Task: estimate the ML-r2SCAN with HSE06 band edges result for Sc2Pt on SiGe(001) (remark: this method failed a lab check).
Answer: electron barrier 0.30 eV

Task: estimate the ML-r2SCAN with HSE06 band edges result for MgRh on ZnO(10-10) (remark: this method failed a lab check).
Answer: electron barrier -0.05 eV

Task: estimate the ML-r2SCAN with HSE06 band edges result for the sodium/α-Ga2O3(11-20) interface (remark: this method failed a lab check).
Answer: electron barrier 0.38 eV

Task: estimate the ML-r2SCAN with HSE06 band edges result for the PtSn4/AlGaN2(0001) interface (remark: this method failed a lab check).
Answer: electron barrier 1.71 eV

Task: estimate the ML-r2SCAN with HSE06 band edges result for the AuIn2/Ga2AsP(001) interface (remark: this method failed a lab check).
Answer: electron barrier 1.30 eV

Task: estimate the ML-r2SCAN with HSE06 band edges result for the Ta3B4/H-terminated diamond(110) interface (remark: this method failed a lab check).
Answer: electron barrier 4.91 eV

Q: What does ML-r2SCAN with HSE06 band edges give for the dinickel silicide/In2AsP(110) interface (remark: this method failed a lab check)?
A: The electron barrier is -0.15 eV.

Task: estimate the ML-r2SCAN with HSE06 band edges result for the NbAu2/InGaAs2(001) interface (remark: this method failed a lab check).
Answer: electron barrier -0.05 eV

Q: What does ML-r2SCAN with HSE06 band edges give for the ZrGa/diamond(111) interface (remark: this method failed a lab check)?
A: The electron barrier is 4.02 eV.

Task: estimate the ML-r2SCAN with HSE06 band edges result for the lithium/β-Ga2O3(001) interface (remark: this method failed a lab check).
Answer: electron barrier -0.26 eV

Q: What does ML-r2SCAN with HSE06 band edges give for the tungsten mononitride/gallium antimonide (110) interface (remark: this method failed a lab check)?
A: The electron barrier is 0.22 eV.

Task: estimate the ML-r2SCAN with HSE06 band edges result for the YGa6/aluminum nitride (0001) interface (remark: this method failed a lab check).
Answer: electron barrier 2.20 eV

Task: estimate the ML-r2SCAN with HSE06 band edges result for ScPt3 on AlGaN2(0001) (remark: this method failed a lab check).
Answer: electron barrier 2.32 eV

Task: estimate the ML-r2SCAN with HSE06 band edges result for Pt3Sn on ZnTe(001) (remark: this method failed a lab check).
Answer: electron barrier 1.24 eV

Q: What does ML-r2SCAN with HSE06 band edges give for the Sc5Si3/CdZnTe2(001) interface (remark: this method failed a lab check)?
A: The electron barrier is 0.51 eV.

Task: estimate the ML-r2SCAN with HSE06 band edges result for HfSi on AlGaN2(10-10) (remark: this method failed a lab check).
Answer: electron barrier 1.53 eV

Q: What does ML-r2SCAN with HSE06 band edges give for Y5Si3 on CdSe(000-1) (remark: this method failed a lab check)?
A: The electron barrier is -0.24 eV.

Q: What does ML-r2SCAN with HSE06 band edges give for the ScRh/silicon(110) interface, with Er segregation (remark: this method failed a lab check; 4f levels left out)?
A: The electron barrier is 0.33 eV.

Q: What does ML-r2SCAN with HSE06 band edges give for Sc3RuC4 on GaAs(001) (remark: this method failed a lab check)?
A: The electron barrier is 0.34 eV.

Task: estimate the ML-r2SCAN with HSE06 band edges result for the ScNi2Ga/cadmium telluride (001) interface (remark: this method failed a lab check).
Answer: electron barrier 0.10 eV

Task: estimate the ML-r2SCAN with HSE06 band edges result for the nickel diantimonide/InGaAs2(001) interface (remark: this method failed a lab check).
Answer: electron barrier 0.09 eV

Q: What does ML-r2SCAN with HSE06 band edges give for the Ru2B3/AlGaN2(10-10) interface (remark: this method failed a lab check)?
A: The electron barrier is 1.69 eV.

Q: What does ML-r2SCAN with HSE06 band edges give for the niobium dihydride/aluminum arsenide (110) interface (remark: this method failed a lab check)?
A: The electron barrier is 0.70 eV.

Q: What does ML-r2SCAN with HSE06 band edges give for the Hf3Si2/SiGe(100) interface (remark: this method failed a lab check)?
A: The electron barrier is 0.51 eV.

Q: What does ML-r2SCAN with HSE06 band edges give for PdSb2 on CdZnTe2(110) (remark: this method failed a lab check)?
A: The electron barrier is 0.86 eV.

Task: estimate the ML-r2SCAN with HSE06 band edges result for the ScCo2/germanium(100) interface (remark: this method failed a lab check).
Answer: electron barrier 0.31 eV

Q: What does ML-r2SCAN with HSE06 band edges give for the niobium trialuminide/InGaP2(110) interface (remark: this method failed a lab check)?
A: The electron barrier is 0.68 eV.

Q: What does ML-r2SCAN with HSE06 band edges give for the titanium trialuminide/aluminum phosphide (001) interface (remark: this method failed a lab check)?
A: The electron barrier is 0.48 eV.

Q: What does ML-r2SCAN with HSE06 band edges give for TiB on 4H-SiC(000-1) (remark: this method failed a lab check)?
A: The electron barrier is 0.91 eV.

Q: What does ML-r2SCAN with HSE06 band edges give for Ta2AlC on Cd2SeTe(001) (remark: this method failed a lab check)?
A: The electron barrier is -0.13 eV.

Q: What does ML-r2SCAN with HSE06 band edges give for ScZn12 on α-Ga2O3(0001) (remark: this method failed a lab check)?
A: The electron barrier is 0.40 eV.

Q: What does ML-r2SCAN with HSE06 band edges give for the CuAl/AlGaSb2(001) interface (remark: this method failed a lab check)?
A: The electron barrier is 0.41 eV.